ML estimates for possibly hypothetical materials (not simulated directly).

According to ML-r²SCAN+rVV10, Sc2Te2S (space group Cmc21, #36) has an energy of formation of -1.62 eV per atom.

According to ML-r²SCAN+U, Sr2Mn3Fe11O17 (space group P1) has an energy of formation of -1.79 eV per atom.

At the ML-HSE06 level, MgCa2Cu2 (space group P-3m1, #164) shows an energy of formation of -0.06 eV per atom.

At the ML-r²SCAN level, Ba3Pt3Zn (space group C2/m, #12) shows an energy of formation of -0.78 eV per atom.

At the ML-r²SCAN+rVV10 level, Cr12F17N3O2 (space group P-1) shows an energy of formation of -2.46 eV per atom.

At the ML-r²SCAN+rVV10 level, BaMgCdAs2 (space group P3m1, #156) shows an energy of formation of -0.98 eV per atom.

At the ML-r²SCAN+rVV10 level, Rb4Ag3O2 (space group P321, #150) shows an energy of formation of -0.61 eV per atom.

At the ML-vdW-DF-cx level, Ni9Ga2Sb (space group P4/mmm) shows an energy of formation of -0.27 eV per atom.

According to ML-r²SCAN, Sc6Co2In (space group Immm) has an energy of formation of -0.27 eV per atom.

According to ML-r²SCAN, Sc10Al5CuRu6 (space group C2, #5) has an energy of formation of -0.60 eV per atom.

According to ML-r²SCAN, Rh2Sr2I (space group I4/mmm, #139) has an energy of formation of -0.73 eV per atom.

According to ML-r²SCAN+U, Ba2Si2O7 (space group Cmcm, #63) has an energy of formation of -2.89 eV per atom.

At the ML-r²SCAN level, Ti2CrIr (space group Fm-3m) shows an energy of formation of -0.57 eV per atom.

According to ML-r²SCAN, Mn2Ni4Zn3 (space group R3) has an energy of formation of -0.20 eV per atom.

At the ML-SCAN level, Al2GeO5 (space group Pnma, #62) shows an energy of formation of -2.69 eV per atom.

At the ML-r²SCAN+rVV10 level, Pd5Te2 (space group C2/m) shows an energy of formation of -0.26 eV per atom.